Properties predicted by machine learning for known or invented materials (not calculations):

We ran ML-r²SCAN on a neutral V vacancy in ZrVN (P4/nmm) (V-rich) and found that its E_f is 2.46 eV.
When NaBiGeS4 (P4/nnc) is calculated with ML-r2SCAN+rVV10, the estimated VBM–CBM gap is 1.73 eV.
We ran ML-RPBE on the (111) Pt₂Y₂La surface (P4/mbm, #127) and found that its energy of adsorption of CO (GGA-RPBE) is -1.85 eV.
When the (100) Ti₄Ge₃As₅ surface (P4̄2m, #111) is calculated with ML-r²SCAN, the surface energy σ is 1.22 J/m^2.
When Fm-3m YSe(100) on P6322 CaTa4O11(10-12) is calculated with ML-r2SCAN+rVV10 (remark: this method failed a lab check), the ideal work of separation is 1.43 J/m^2.
When the (010) ZnLa₂O₃F₂ surface (Cccm, #66) (from the bulk band edges) is calculated with ML-r2SCAN+U, the valence band maximum below the vacuum level is 5.86 eV.
We ran ML-HSE06 with spin-orbit coupling on InY₃S₆ (R3m, #160) and found that its estimated VBM–CBM gap is 2.43 eV.
We ran ML-r²SCAN on Sc8IrPd2 (C2/m) and found that its unscreened plasma frequency is 1.76 eV.
We ran ML-r²SCAN on a neutral V vacancy in InVO4 (I41/a) (V-rich) and found that its E_f is 12.83 eV.
When Au₇PtSc₂₁Zr₃N₈ (P3m1, #156) is calculated with ML-r2SCAN+rVV10, the compression modulus is 129 GPa.
When Ca2PdAg (P21/m) is calculated with ML-r²SCAN, the formation energy is -0.51 eV per atom.
We ran ML-r2SCAN+U on the (211) Cu₃Au₅O₁₂ surface (I2₁3, #199) and found that its surface energy σ is 0.85 J/m^2.
When CdV2O4 (P63/m) is calculated with ML-HSE06, the high-frequency dielectric constant ε∞ is 4.80.
When In0.5Ga0.5As/AlAs on InAs0.156P0.844(001) is calculated with ML-HSE06+SOC (remark: this method failed a lab check), the band offset CBM(AlAs) − CBM(In₀.₅Ga₀.₅As) is 0.61 eV.
We ran ML-r²SCAN on Ti10In2Mo3Au5 (R-3m) and found that its compression modulus is 152 GPa.
When Ca3ZrZn7Sn4 (P63mc) is calculated with ML-PBEsol, the modulus of rigidity (G) is 39.8 GPa.
When the (105) Nb₂CN surface (I4₁/amd, #141) is calculated with ML-r²SCAN, the WF is 3.33 eV.
We ran ML-r²SCAN on Mg5Ag2In4 (Pbam) and found that its estimated VBM–CBM gap is 0.00 eV.
When ZrO₂ with a largely disordered LuZn overlayer is calculated with ML-r²SCAN (remark: a learned potential made the glass), the work of separation W_sep without relaxation is 4.37 J/m^2.
When amorphous Mg44Se30Al26 oxide is calculated with ML-r²SCAN (remark: a learned potential made the glass), the energy of formation is -2.56 eV per atom.
When Sn3Ga4 (R-3) is calculated with ML-r²SCAN, the estimated VBM–CBM gap is 0.00 eV.
We ran ML-r2SCAN+rVV10 on a L21 Co₂FeAl(110)/hexagonal WC(101̄0) junction (remark: this method failed a lab check) and found that its ideal work of separation is 5.07 J/m^2.
We ran ML-r2SCAN+rVV10 on the LiTaO₃(101̄0)/AgMg(110) interface (remark: this method failed a lab check) and found that its ideal work of separation is 1.04 J/m^2.
We ran ML-r2SCAN+U on RuCo₃Zn₂₄Gd₄ (Cm, #8) and found that its formation energy is -0.26 eV per atom.